Estimated by a model fitted to DFT

1. SrGa2Te4(010) (Cccm) with a ZnS(111)B (F-43m) overlayer: ML-predicted r2SCAN+rVV10 ideal work of separation 0.71 J/m^2
2. MoSe2(0001) (P63/mmc) with a Cu(110) (Fm-3m) overlayer: ML-predicted r2SCAN+rVV10 (remark: this method failed a lab check: work of separation) ideal work of separation 1.11 J/m^2
3. V3S(110) (I-42m) with a TaN(100) (Fm-3m) overlayer: ML-predicted r2SCAN+rVV10 ideal work of separation 3.96 J/m^2
4. SiO2(100) (P41212) with a RbI(100) (Fm-3m) overlayer: ML-predicted r2SCAN+rVV10 ideal work of separation 1.07 J/m^2
5. Cu3Ge(100) (Pmmn) with a LuIr2(111) (Fd-3m) overlayer: ML-predicted r2SCAN+rVV10 ideal work of separation 3.62 J/m^2
6. V3Sb(100) (Pm-3n) with a FePt(001) (P4/mmm) overlayer: ML-predicted r2SCAN+rVV10 ideal work of separation 4.64 J/m^2
7. LuMg(100) (Pm-3m) with a PdCu3(111) (Pm-3m) overlayer: ML-predicted r2SCAN+rVV10 ideal work of separation 3.4 J/m^2
8. Ca4Bi2O(001) (I4/mmm) with a Mo3Ga(100) (Pm-3n) overlayer: ML-predicted r2SCAN+rVV10 (remark: this method failed a lab check: work of separation) ideal work of separation 2.08 J/m^2
9. Cr2AlC(10-10) (P63/mmc) with a Ni3S2(01-12) (R32) overlayer: ML-predicted r2SCAN+rVV10 ideal work of separation 2.46 J/m^2
10. P63/mmc Mg(0001) on Fm-3m SrCl2(111): ML-predicted r2SCAN+rVV10 (remark: this method failed a lab check: work of separation) ideal work of separation 0.14 J/m^2
11. BiTaO4(100) (Pnna) with a RbSmSe2(10-14) (R-3m) overlayer: ML-predicted r2SCAN+rVV10 ideal work of separation 0.92 J/m^2
12. Ir4Si5(10-1) (P21/m) with an YbSi2(11-20) (P6/mmm) overlayer: ML-predicted r2SCAN+rVV10 ideal work of separation 2.36 J/m^2
13. Ti(10-10) (P63/mmc) with a Ta2Si(211) (I4/mcm) overlayer: ML-predicted r2SCAN+rVV10 ideal work of separation 4.82 J/m^2
14. CdSe(10-10) (P63mc) with a Cu(100) (Fm-3m) overlayer: ML-predicted r2SCAN+rVV10 (remark: this method failed a lab check: work of separation) ideal work of separation 1.23 J/m^2
15. P63/mmc Os(10-10) on R-3m RbPrSe2(10-14): ML-predicted r2SCAN+rVV10 (remark: this method failed a lab check: work of separation) ideal work of separation 1.73 J/m^2
16. P4/mbm YB4(001) on R-3c GaF3(01-12): ML-predicted r2SCAN+rVV10 (remark: this method failed a lab check: work of separation) ideal work of separation 3.05 J/m^2
17. CaMg2Bi2(0001) (P-3m1) with a PbS(100) (Fm-3m) overlayer: ML-predicted r2SCAN+rVV10 ideal work of separation 0.82 J/m^2
18. Ga(010) on Li3PO4(110) (lithiophosphate structure): ML-predicted r2SCAN+rVV10 (remark: this method failed a lab check: a work of adhesion's change between two substrates) ideal work of separation 0.36 J/m^2
19. SrSnO3(101) (Pnma) with a Co2MnGa(100) (Fm-3m) overlayer: ML-predicted r2SCAN+rVV10 (remark: this method failed a lab check: work of separation) ideal work of separation 2.69 J/m^2
20. InNbO4(110) (P2/c) with a BaSb2O6(10-11) (P-31m) overlayer: ML-predicted r2SCAN+rVV10 ideal work of separation 1.49 J/m^2
21. Ti3AlN(110) (Pm-3m) with a Ti6Ge5(011) (Ibam) overlayer: ML-predicted r2SCAN+rVV10 ideal work of separation 3.8 J/m^2
22. MgNb2O6(010) (Pbcn) with a Co(110) (Fm-3m) overlayer: ML-predicted r2SCAN+rVV10 (remark: this method failed a lab check: work of separation) ideal work of separation 1.58 J/m^2
23. ZnAl2S4(100) (Fd-3m) with a W2C(111) (Pbcn) overlayer: ML-predicted r2SCAN+rVV10 (remark: this method failed a lab check: work of separation) ideal work of separation 2.2 J/m^2
24. BN(110) (F-43m) with a ScTaO4(110) (P2/c) overlayer: ML-predicted r2SCAN+rVV10 ideal work of separation 1.75 J/m^2